Learned estimates of DFT results for known or invented materials (not simulated directly)

With ML-r2SCAN meta-GGA, we obtain for 31.6In2O3·35.5SnO2·32.9TeO2 glass (remark: a learned potential made the glass) a static dielectric constant of 16.0.
Calculations on La2IrPdC (P2/m) with ML-r2SCAN meta-GGA yield a formation energy of -0.66 eV per atom.
With ML-r2SCAN with HSE06's shift, we obtain for La0.52Hf0.36Ge0.12O0.598N0.761 glass (remark: a learned potential made the glass; this method failed a lab check) an estimated band gap energy by the Tauc method of 3.01 eV.
Calculations on the interface between ErBi and CdSe(000-1) with ML-r2SCAN meta-GGA yield an interface energy per unit area of -1.10 J/m².
With ML-r2SCAN meta-GGA, we obtain for the (10-12) surface of RuIr3 (P63/mmc) a work function of 5.19 eV.
With ML-r2SCAN+rVV10 with HSE06 band edges, we obtain for Ni(111) on BaO-ended BaZrO3(001) (cubic perovskite structure) a Schottky barrier height for electrons of 1.82 eV.
With ML-r2SCAN meta-GGA, we obtain for Nb4Cu4SiAs3 (Cmcm) an average linear thermal expansion coefficient at 300 K of 9.9 ×10⁻⁶ K⁻¹.
With ML-r2SCAN+rVV10, we obtain for amorphous La59Bi41 oxide (remark: a learned potential made the glass) an elastic modulus (E) of 55 GPa.
With ML-r2SCAN+rVV10, we obtain for 1L SnO contacted by Nb2CS2 a rigid work of separation of 0.27 J/m².
With ML-r2SCAN+rVV10, we obtain for hexagonal MnAs(10-10)/fcc Cu(111), coincidence cell 3 (remark: this method failed a lab check) a work of separation of 2.03 J/m².
With ML-r2SCAN meta-GGA, we obtain for GaTl on amorphous Al2O3 (remark: a learned potential made the glass; this method failed a lab check) an EWF of 3.83 eV.
With ML-r2SCAN meta-GGA, we obtain for a Ca2NiCu2(1 3 0) slab (Immm) a work function of 2.99 eV.